Machine-learning estimates, not calculations

Task: estimate the ML-predicted DFT-r2SCAN result for the gallium–vacancy pair moving on the carbon sublattice in carbon (C) (Fd-3m, no. 227) (diamond-cubic, 1- charge state).
Answer: migration barrier 8.69 eV

Task: estimate the ML-estimated DFT-r2SCAN result for interstitial nitrogen (N_i) diffusion in hafnium oxide (HfO2) (Pca21, no. 29) (polar orthorhombic, 3+ charge state).
Answer: migration barrier 0.94 eV

Q: What does ML-estimated DFT-HSE06 give for the carbon-zinc pair (C_i–Zn_Ga) in gallium phosphide (GaP) (remark: shallow levels aren't counted)?
A: The transition level ε(+/0) measured from the VBM is 0.54 eV.

Q: What does ML-estimated DFT-HSE06 give for Al on As's site next to a vacancy of Al in zinc-blende AlAs (F-43m) (remark: shallow levels aren't counted)?
A: The transition level ε(-/2-) measured from the VBM is 1.62 eV.

Q: What does ML-estimated DFT-HSE06 give for Sc on Al's site next to Ta on La's site in rhombohedral LaAlO3 (R-3c)?
A: The binding energy for Sc_Al^{0} + Ta_La^{+} -> (Sc_Al-Ta_La)^{+} (isolated defects minus complex) is 0.3 eV.

Q: What does ML-estimated DFT-HSE06 give for O on Ge's site next to interstitial Na in diamond-cubic Ge (Fd-3m)?
A: The binding energy for O_Ge^{-} + Na_i^{+} -> (O_Ge-Na_i)^{0} (isolated defects minus complex) is 1.09 eV.

Task: estimate the surrogate DFT-HSE06 result for the gallium-vacancy pair (Ga_i–V_O) in β-gallium oxide.
Answer: binding energy for V_O^{0} + Ga_i^{+} -> (V_O-Ga_i)^{+} (isolated defects minus complex) 1.12 eV

Task: estimate the surrogate DFT-HSE06 result for an interstitial vanadium atom neighboring a substitutional carbon impurity at the gallium site in gallium nitride (GaN) (remark: shallow levels aren't counted).
Answer: transition level ε(+/0) measured from the VBM 2.92 eV

Q: What does ML-DFT-HSE06 give for the nickel-beryllium pair (Ni_i–Be_In) in bixbyite indium oxide (Ia-3, no. 206)?
A: The binding energy for Be_In^{0} + Ni_i^{2+} -> (Be_In-Ni_i)^{2+} (isolated defects minus complex) is 1.04 eV.

Task: estimate the ML-estimated DFT-HSE06 result for the potassium-lanthanum pair (K_i–La_Al) in aluminum nitride (AlN).
Answer: binding energy for La_Al^{+} + K_i^{+} -> (La_Al-K_i)^{2+} (isolated defects minus complex) -0.04 eV

Task: estimate the surrogate DFT-HSE06 result for Y on Zr's site next to interstitial N in monoclinic ZrO2 (P21/c) (remark: shallow levels aren't counted).
Answer: transition level ε(2+/+) measured down from the CBM 4 eV

Q: What does estimated DFT-HSE06 give for the vacancy-lithium pair (V_O–Li_Ge) in α-quartz germanium dioxide?
A: The binding energy for Fermi level in the middle of the gap (isolated defects minus complex) is 3.35 eV.

Task: estimate the surrogate DFT-r2SCAN result for interstitial boron (B_i) diffusion in silica (SiO2) (P3221, no. 154) (α-quartz, 1+ charge state).
Answer: migration barrier 1.67 eV

Task: estimate the ML-predicted DFT-HSE06 result for the niobium-iron pair (Nb_Si–Fe_Si) in β-silicon nitride (P63/m, no. 176).
Answer: binding energy for Fe_Si^{2-} + Nb_Si^{-} -> (Fe_Si-Nb_Si)^{3-} (isolated defects minus complex) -0.37 eV

Task: estimate the estimated DFT-r2SCAN result for the sulfur–vacancy pair moving on the oxygen sublattice in yttrium oxide (Y2O3) (Ia-3, no. 206) (bixbyite, neutral charge state).
Answer: migration barrier 2.81 eV

Q: What does ML-estimated DFT-HSE06 give for the cobalt-selenium pair (Co_i–Se_Si) in silicon (Si) (remark: shallow levels aren't counted)?
A: The transition level ε(2+/+) measured from the VBM is 0.12 eV.

Task: estimate the ML-DFT-HSE06 result for the silicon-lithium pair (Si_B–Li_B) in h-boron nitride.
Answer: binding energy for neutral pair from neutral constituents (isolated defects minus complex) 3.48 eV

Task: estimate the estimated DFT-HSE06 result for B on Zr's site next to Ta on Hf's site in HfZrO4 (Pc) (an ordered alloy).
Answer: binding energy for Fermi level in the middle of the gap (isolated defects minus complex) 0.53 eV

Task: estimate the ML-predicted DFT-HSE06 result for Se on F's site next to interstitial C in CaF2 (Fm-3m) (remark: shallow levels aren't counted).
Answer: transition level ε(-/2-) measured from the VBM 7.12 eV

Q: What does ML-predicted DFT-HSE06 give for the yttrium-tellurium pair (Y_Zn–Te_O) in zinc oxide (ZnO) (remark: shallow levels aren't counted)?
A: The transition level ε(2+/+) measured down from the CBM is 2.37 eV.

Task: estimate the ML-predicted DFT-r2SCAN result for the fluorine–vacancy pair moving on the oxygen sublattice in titanium dioxide (TiO2) (I41/amd, no. 141) (anatase, 1+ charge state).
Answer: migration barrier 2.29 eV

Q: What does ML-estimated DFT-HSE06 give for the lithium-fluorine pair (Li_i–F_O) in hexagonal lanthanum oxide (P-3m1, no. 164) (remark: shallow levels aren't counted)?
A: The transition level ε(0/2-) measured down from the CBM is 0.19 eV.

Q: What does ML-estimated DFT-HSE06 give for the vacancy-arsenic pair (V_Cu–As_O) in cuprite (cuprous oxide)?
A: The binding energy for Fermi level in the middle of the gap (isolated defects minus complex) is 1.26 eV.

Task: estimate the ML-DFT-HSE06 result for the strontium-magnesium pair (Sr_Si–Mg_Si) in hafnium silicate (HfSiO4) (I41/amd, no. 141).
Answer: binding energy for neutral pair from neutral constituents (isolated defects minus complex) 1.95 eV

Q: What does surrogate DFT-HSE06 give for Ga on Mg's site next to interstitial Fe in MgO (Fm-3m)?
A: The binding energy for Ga_Mg^{+} + Fe_i^{+} -> (Ga_Mg-Fe_i)^{2+} (isolated defects minus complex) is -0.3 eV.

Task: estimate the ML-estimated DFT-HSE06 result for Fe on Zn's site next to Se on S's site in zinc-blende ZnS (F-43m) (remark: shallow levels aren't counted).
Answer: transition level ε(2+/+) measured down from the CBM 3.33 eV

Task: estimate the surrogate DFT-HSE06 result for an interstitial vanadium atom neighboring a substitutional nitrogen impurity at the silicon site in zinc-blende Si0.5Ge0.5 (F-43m, no. 216) (ordered alloy structure).
Answer: binding energy for neutral pair from neutral constituents (isolated defects minus complex) 1.83 eV

Q: What does surrogate DFT-HSE06 give for the hydrogen-indium pair (H_i–In_W) in 2H-tungsten diselenide (remark: shallow levels aren't counted)?
A: The transition level ε(0/-) measured down from the CBM is 1.24 eV.

Task: estimate the estimated DFT-r2SCAN result for the calcium–vacancy pair moving on the silicon sublattice in nickel monosilicide (NiSi) (Pnma, no. 62) (orthorhombic).
Answer: migration barrier 2.05 eV

Task: estimate the surrogate DFT-HSE06 result for the nitrogen-lithium pair (N_O–Li_Sn) in α-tin monoxide (P4/nmm, no. 129).
Answer: binding energy for Fermi level in the middle of the gap (isolated defects minus complex) -0.2 eV

Task: estimate the estimated DFT-HSE06 result for the silicon–vacancy pair moving on the oxygen sublattice in tin dioxide (SnO2) (P42/mnm, no. 136) (rutile, neutral charge state).
Answer: migration barrier 2.74 eV

Q: What does ML-DFT-r2SCAN give for interstitial titanium (Ti_i) diffusion in zinc selenide (ZnSe) (2+ charge state)?
A: The migration barrier is 1.2 eV.